Surrogate-model predictions (not first-principles results):

ML-r²SCAN gives Sc$_{5}$Si$_{3}$S (P6$_{3}$/mcm, hexagonal) a vibrational Helmholtz free energy at 100 K of 41 meV per atom. ML-r²SCAN gives Ag$_{3}$BiO$_{4}$ (P6$_{3}$/mmc, hexagonal) a vibrational Helmholtz free energy at 100 K of 37 meV per atom. ML-r²SCAN gives AlAgSnS$_{4}$ (P2$_{1}$, monoclinic) a vibrational Helmholtz free energy at 100 K of 35 meV per atom. ML-r2SCAN+rVV10 gives Pb$_{2}$InCl$_{5}$ (I4/mcm, tetragonal) a vibrational Helmholtz free energy at 100 K of 9 meV per atom. ML-r²SCAN gives Ba$_{2}$CoNbO$_{6}$ (Fm-3m, cubic) a vibrational Helmholtz free energy at 100 K of 59 meV per atom. ML-r2SCAN+U gives Fe$_{3}$Sc$_{7}$O$_{13}$Cl (R3c, rhombohedral) a vibrational Helmholtz free energy at 100 K of 62 meV per atom. ML-r²SCAN predicts that TaV$_{3}$AgGe$_{2}$O$_{14}$ (P-3m1, trigonal) has a vibrational Helmholtz free energy at 100 K of 69 meV per atom. ML-r2SCAN+U predicts that InGaFeReF9 (P4/mmm) has a vibrational Helmholtz free energy at 100 K of 40 meV per atom. ML-r2SCAN+rVV10 gives Ba$_{2}$MgCaTe$_{4}$ (P2/m, monoclinic) a vibrational Helmholtz free energy at 100 K of 10 meV per atom. ML-r²SCAN gives IrBe$_{5}$ (F-43m, cubic) a vibrational Helmholtz free energy at 100 K of 83 meV per atom. ML-r²SCAN predicts that SrCu(CO3)F2 (P63/m) has a vibrational Helmholtz free energy at 100 K of 77 meV per atom. ML-r²SCAN predicts that Gd3MnAlS7 (P6_3, No. 173) has a vibrational Helmholtz free energy at 100 K of 34 meV per atom.